{"formula": "amorphous Te70Ta30 oxide", "xc": "ML-r²SCAN", "remark": "a learned potential made the glass", "form. energy [eV per atom]": -1.87}
{"formula": "amorphous Sb79Al21 oxynitride with 28% N", "xc": "ML-r²SCAN", "remark": "a learned potential made the glass", "form. energy [eV per atom]": -1.49}
{"formula": "a-MgO–Y2O3–SrO (68.2 mol% MgO, 15.6 mol% Y2O3, 16.2 mol% SrO)", "xc": "ML-r²SCAN", "remark": "a learned potential made the glass", "form. energy [eV per atom]": -3.00}
{"formula": "a-Se64Ga24As12", "xc": "ML-r2SCAN+D3", "remark": "a learned potential made the glass", "form. energy [eV per atom]": -0.34}
{"formula": "a-Sb30Se70", "xc": "ML-r2SCAN+D3", "remark": "a learned potential made the glass", "form. energy [eV per atom]": -0.10}
{"formula": "a-Te77Si8Ga8Ge7", "xc": "ML-r2SCAN+D3", "remark": "a learned potential made the glass", "form. energy [eV per atom]": 0.00}
{"formula": "a-Si0.59Ta0.24Mg0.17O1.7N0.17", "xc": "ML-r²SCAN", "remark": "a learned potential made the glass", "form. energy [eV per atom]": -2.73}
{"formula": "a-Si0.7Mg0.3O0.9N0.53", "xc": "ML-r²SCAN", "remark": "a learned potential made the glass", "form. energy [eV per atom]": -2.17}
{"formula": "a-SiO2–Y2O3–Sc2O3 (72.6 mol% SiO2, 14.6 mol% Y2O3, 12.7 mol% Sc2O3)", "xc": "ML-r²SCAN", "remark": "a learned potential made the glass", "form. energy [eV per atom]": -3.26}
{"formula": "a-Ge61S25Se14", "xc": "ML-r2SCAN+D3", "remark": "a learned potential made the glass", "form. energy [eV per atom]": -0.07}
{"formula": "a-Al2O3–SiO2–La2O3 (32.6 mol% Al2O3, 61.1 mol% SiO2, 6.2 mol% La2O3)", "xc": "ML-r²SCAN", "remark": "a learned potential made the glass", "form. energy [eV per atom]": -3.09}
{"formula": "a-Sb34Te28Ge23Se8Ga7", "xc": "ML-r2SCAN+D3", "remark": "a learned potential made the glass", "form. energy [eV per atom]": -0.03}
{"formula": "a-SiO2–Al2O3–Y2O3 (81 mol% SiO2, 15.5 mol% Al2O3, 3.6 mol% Y2O3)", "xc": "ML-r²SCAN", "remark": "a learned potential made the glass", "form. energy [eV per atom]": -3.00}
{"formula": "a-Al0.75Si0.25O1.12N0.34", "xc": "ML-r²SCAN", "remark": "a learned potential made the glass", "form. energy [eV per atom]": -2.58}
{"formula": "a-La0.56Si0.44O1.19N0.35", "xc": "ML-r²SCAN", "remark": "a learned potential made the glass", "form. energy [eV per atom]": -2.94}
{"formula": "amorphous Si80La20 oxynitride with 20% N", "xc": "ML-r²SCAN", "remark": "a learned potential made the glass", "form. energy [eV per atom]": -2.65}
{"formula": "a-Si₀.₅₃Sc₀.₄₂Ta₀.₀₅OxNy (N/(N+O) = 0.27)", "xc": "ML-r²SCAN", "remark": "a learned potential made the glass", "form. energy [eV per atom]": -2.67}
{"formula": "a-SiO2–SrO–Y2O3 (71.3 mol% SiO2, 22.3 mol% SrO, 6.4 mol% Y2O3)", "xc": "ML-r²SCAN", "remark": "a learned potential made the glass", "form. energy [eV per atom]": -3.13}
{"formula": "amorphous Y36Mg30La21Ir13 oxide", "xc": "ML-r²SCAN", "remark": "a learned potential made the glass", "form. energy [eV per atom]": -3.02}
{"formula": "a-Si0.8Sr0.2O0.9N0.6", "xc": "ML-r²SCAN", "remark": "a learned potential made the glass", "form. energy [eV per atom]": -2.20}
{"formula": "a-Te58As22Sb20", "xc": "ML-r2SCAN+D3", "remark": "a learned potential made the glass", "form. energy [eV per atom]": 0.06}
{"formula": "a-SiO2–MgO–Al2O3 (72.3 mol% SiO2, 23 mol% MgO, 4.7 mol% Al2O3)", "xc": "ML-r²SCAN", "remark": "a learned potential made the glass", "form. energy [eV per atom]": -2.93}
{"formula": "a-S37Si22Ge19As14Se8", "xc": "ML-r2SCAN+D3", "remark": "a learned potential made the glass", "form. energy [eV per atom]": -0.27}
{"formula": "a-Si0.49Ti0.3Ta0.21O1.05N0.7", "xc": "ML-r²SCAN", "remark": "a learned potential made the glass", "form. energy [eV per atom]": -2.13}